Machine-learning estimates for real and hypothetical materials.

formula & space group & case & method & remark & result \\
\hline
Mn & I-43m & dilute S solute & ML-r2SCAN & - & solution energy referenced to the solute's elemental chemical potential -0.59 eV \\
Cs$_{2}$Fe$_{3}$InBi$_{4}$ & R-3m & - & ML-PBEsol & - & elastic shear modulus 13.1 GPa \\
Li$_{2}$WO$_{4}$ (lithium tungstate) & Fd-3m & (111) face & ML-r2SCAN & - & surface energy σ 0.57 J m-2 \\
Nb$_{4}$MoO$_{13}$ & P1 & neutral niobium vacancy (V$_{\mathrm{Nb}}$), Nb-rich & ML-r2SCAN & - & defect formation enthalpy ΔH$_{f}$ 12.65 eV \\
double-layer TaTe$_{5}$ & - & - & ML-r2SCAN+rVV10 & this method failed a lab check & ideal work of separation 0.318 J m-2 \\
CsK$_{2}$Li$_{3}$S$_{3}$ & P4/nmm & - & ML-r2SCAN+rVV10 & - & m$_{e}$* 0.45 m0 \\
Bi$_{2}$CdS$_{4}$ & Fd-3m & chlorine dopant on a sulfur site (Cl$_{\mathrm{S}}$) & ML-r2SCAN+rVV10 with HSE06 band edges & further charges may be stable & (0/-) defect level above the top of the valence band 1.82 eV \\
La$_{2}$PdC & P2/m & - & ML-r2SCAN & - & elastic shear modulus 20.2 GPa \\
CoAl(110)/TiO$_{2}$(001) (anatase type) & - & - & ML-r2SCAN+rVV10 with HSE06 band edges & - & Schottky barrier to the conduction band 0.17 eV \\
Ba$_{4}$Mg$_{3}$Zn$_{3}$SiNi$_{5}$ & P1 & - & ML-r2SCAN & - & predicted energy gap 0.00 eV \\
amorphous 63.3Al$_{2}$O$_{3}$–33.3SiO$_{2}$–3.3La$_{2}$O$_{3}$ (mol%) & - & - & ML-r2SCAN with HSE06's shift & a learned potential made the glass; this method failed a lab check & predicted optical band gap E$_{g}$ from the Tauc plot 6.38 eV \\
P solute in Pt at 500 K & - & - & ML-r2SCAN & - & segregation free energy at grain boundaries (ΔF$_{seg}$) -1.46 eV \\
Ba$_{5}$Ta$_{4}$O$_{15}$(0001)/Ba$_{2}$TiSi$_{2}$O$_{8}$(100) junction & - & - & ML-r2SCAN+rVV10 with HSE06 band edges & - & valence band discontinuity ΔE$_{v}$ (positive if higher in the film) 1.02 eV \\
AgMn2InSe4 & I-4 & at 300 K & ML-r2SCAN+rVV10 & - & lattice thermal conductivity κ$_{pure}$ of isotopically pure material 1.66 W/m-K \\
K$_{4}$AuI$_{3}$ & Cmmm & - & ML-r2SCAN+rVV10 & - & hole effective mass 3.9 m0 \\
TlGeCl$_{3}$ & Pna2$_{1}$ & (010) face & ML-r2SCAN+rVV10 & - & ionization potential 6.24 eV \\
Tl$_{4}$NpS$_{4}$ & C2/m & - & ML-r2SCAN+rVV10 & - & hole effective mass 1.27 m0 \\
RbSbS$_{2}$ & Immm & - & ML-r2SCAN & - & r2SCAN high-frequency relative permittivity 5.16 \\
Sc$_{6}$Co$_{3}$CuNi$_{3}$Pt & Pmm2 & (001) face & an ML model of the study of adsorption in HSE06 (starting from r2SCAN's structures) & - & E$_{ad}$ of H using HSE06 -0.90 eV \\
PbSn$_{0.5}$Ti$_{0.5}$O$_{3}$–K$_{0.5}$Na$_{0.5}$Ta$_{0.25}$Nb$_{0.75}$O$_{3}$ heterointerface, strained to Ba$_{0.5}$Pb$_{0.5}$SnO$_{3}$ (001) & - & - & an ML model of a dielectric-dependent hybrid+SOC & this method failed a lab check & valence band discontinuity ΔE$_{v}$ (positive if higher in the first layer) 0.44 eV \\
PdTe$_{2}$–1L-MoSSe (Se side down) interface & - & - & ML-r2SCAN+rVV10 & - & energy per unit area to separate the interface into unrelaxed slabs 0.30 J m-2 \\
amorphous Si43Al37Sc20 oxynitride with 16% N & - & - & ML-HSE06 & a learned potential made the glass & predicted energy gap including band tails 4.55 eV \\
CdAlSiAs$_{3}$ & P3 & - & ML-HSE06 & - & predicted energy gap 1.52 eV \\
amorphous 63ZrO$_{2}$–25.3Ta$_{2}$O$_{5}$–11.6Al$_{2}$O$_{3}$ (mol%) & - & - & ML-r2SCAN with HSE06's shift & a learned potential made the glass; this method failed a lab check & predicted optical band gap E$_{g}$ from the Tauc plot 4.89 eV \\